Surrogate-model predictions

crystal, theory, remark, W_sep [J/m²]
Fm-3m TiN(100) on Pm-3n V3Si(100), estimated r²SCAN+rVV10, -, 2.67
film of orthorhombic Pt2Ge3(100) on orthorhombic Rh2S3(010), estimated r²SCAN+rVV10, this method failed a lab check: work of separation, 2.24
Fm-3m Ir(110) on I4/mmm VNi3(001), estimated r²SCAN+rVV10, -, 5.86
film of tetragonal TiAl(110) on hexagonal Zr5Al3C(10-10), estimated r²SCAN+rVV10, -, 3.21
film of cubic BaSe(100) on rhombohedral Y6WO12(11-20), estimated r²SCAN+rVV10, -, 0.89
Ir(111) on GeO2(110) (rutile structure), estimated r²SCAN+rVV10, this method failed a lab check: a work of adhesion's change between two substrates, 1.25
P-31m PbSb2O6(10-11) on P212121 BaSiO3(001), estimated r²SCAN+rVV10, -, 0.95
film of orthorhombic NiSi(011) on antifluorite Na2O(111), estimated r²SCAN+rVV10, this method failed a lab check: work of separation, 1.49